Machine-learning estimates, not calculations

film of Ti₅Al₂C₃(0001) [R-3m] on CuTe(001) [Pmmn] by ML-predicted r2SCAN+rVV10 => separation work 2.47 J/m²
film of PtSi(101) [Pnma] on Ag(111) [Fm-3m] by ML-predicted r2SCAN+rVV10 => separation work 2.14 J/m²
Sb(0001) on ZrO2(100) (polar orthorhombic hafnia structure) by ML-predicted r2SCAN+rVV10 (remark: this method failed a lab check: a work of adhesion's change between two substrates) => ideal work of separation (W_sep) 0.36 J/m²
film of Sr₄P₂O(101) [I4/mmm] on GeSe(100) [Pnma] by ML-predicted r2SCAN+rVV10 => separation work 0.96 J/m²
Be(0001) bonded to Zr-terminated Zr₂SnC(0001) by ML-predicted r2SCAN+rVV10 (remark: this method has passed no lab check, and failed one on pairs that react) => ideal work of separation (W_sep) 3.84 J/m²
film of MoGe₂(100) [Pnma] on CaO(100) [Fm-3m] by ML-predicted r2SCAN+rVV10 (remark: this method failed a lab check: work of separation) => separation work 0.86 J/m²
I4/mcm V5Si3(100) on I41md TaAs(001) by ML-predicted r2SCAN+rVV10 => separation work 5.83 J/m²
film of CsAuCl₃(112) [I4/mmm] on BaTiF₆(10-10) [R-3m] by ML-predicted r2SCAN+rVV10 => separation work 0.16 J/m²
film of VIr₃(111) [Pm-3m] on SrMg₂N₂(0001) [P-3m1] by ML-predicted r2SCAN+rVV10 (remark: this method failed a lab check: work of separation) => separation work 2.15 J/m²
P6/mmm CoSn(10-10) on P63/mcm Y5Si3(10-10) by ML-predicted r2SCAN+rVV10 => separation work 2.79 J/m²
film of ErAs(100) [Fm-3m] on Sn(101) [I4₁/amd] by ML-predicted r2SCAN+rVV10 => separation work 0.89 J/m²
Fm-3m ThGe(100) on P6/mmm LaZn5(11-21) by ML-predicted r2SCAN+rVV10 => separation work 1.87 J/m²
film of NbAs(001) [I4₁md] on Pd(110) [Fm-3m] by ML-predicted r2SCAN+rVV10 => separation work 4.53 J/m²
film of Au(110) [Fm-3m] on ZnGa₂O₄(100) [Fd-3m] by ML-predicted r2SCAN+rVV10 (remark: this method failed a lab check: work of separation) => separation work 1.08 J/m²
Pm-3m FeRh(100) on Ia-3 Ho2O3(110) by ML-predicted r2SCAN+rVV10 (remark: this method failed a lab check: work of separation) => separation work 2.11 J/m²
film of K₂SnCl₆(100) [Fm-3m] on SrO(100) [Fm-3m] by ML-predicted r2SCAN+rVV10 => separation work 0.28 J/m²
Fm-3m Rb2Se(111) on Cm ScAl3N4(010) [wurtzite (11-20)] by ML-predicted r2SCAN+rVV10 => separation work 0.55 J/m²
F-43m LuNiSb(110) on P-62m NaO(10-10) by ML-predicted r2SCAN+rVV10 => separation work 2.09 J/m²
film of TaB₂(10-12) [P6/mmm] on Mo₃Si(100) [Pm-3n] by ML-predicted r2SCAN+rVV10 => separation work 4.19 J/m²
P21/m Ta2Se3(10-1) on I4/mmm VNi3(001) by ML-predicted r2SCAN+rVV10 => separation work 1.95 J/m²
film of SrCaSn(001) [Pnma] on MoSe₂(0001) [P6₃/mmc] by ML-predicted r2SCAN+rVV10 => separation work 0.64 J/m²
F-43m AlSb(111)B on Pnma SrCaSi(100) by ML-predicted r2SCAN+rVV10 => separation work 1.38 J/m²
film of Rb₂O(111) [Fm-3m] on AlInP₂(001) [P-4m2] [zincblende (100)] by ML-predicted r2SCAN+rVV10 => separation work 0.93 J/m²
P63/mmc Ta3AlC2(0001) on P63mc AlN(0001)A by ML-predicted r2SCAN+rVV10 (remark: this method failed a lab check: work of separation) => separation work 4.37 J/m²
film of SmRh(111) [Pm-3m] on TaSi₂(0001) [P6₄22] by ML-predicted r2SCAN+rVV10 => separation work 3.94 J/m²
film of Ba₂MgWO₆(100) [Fm-3m] on Pb₂OClF(010) [Cmme] by ML-predicted r2SCAN+rVV10 => separation work 0.53 J/m²
film of Ru₄Si₃(001) [Pnma] on TiN(100) [Fm-3m] by ML-predicted r2SCAN+rVV10 => separation work 2.2 J/m²
film of SnF₄(001) [I4/mmm] on ZnCr₂O₄(100) [Fd-3m] by ML-predicted r2SCAN+rVV10 => separation work 1.62 J/m²
I41md NbP(101) on Fm-3m LaH2(110) by ML-predicted r2SCAN+rVV10 => separation work 2.08 J/m²
film of Ta(110) [Im-3m] on Ga₂AsP(112) [P-4m2] [zincblende (110)] by ML-predicted r2SCAN+rVV10 (remark: this method failed a lab check: work of separation) => separation work 2.77 J/m²
Rh(111) bonded to WO₃(−101) by ML-predicted r2SCAN+rVV10 (remark: this method failed a lab check: a work of adhesion's change between two substrates) => ideal work of separation (W_sep) 0.78 J/m²
film of MoGe₂(001) [Pnma] on Pm(0001) [P6₃/mmc] by ML-predicted r2SCAN+rVV10 => separation work 3 J/m²